Calculated results with some random noise added

Calculations on an Y–Ta defect pair (YHf–TaHf) in HfO2 (space group Pca21, #29) with approximate HSE06 (remark: some electrons of Ta_Hf–Y_Hf(-5) may be the host's own; Ta_Hf–Y_Hf(-5) may not be converged; some electrons of Ta_Hf–Y_Hf(-6) may be the host's own; Ta_Hf–Y_Hf(-6) may not be converged) yield a trap level Et − Ev (-5/-6) of 5.62 eV.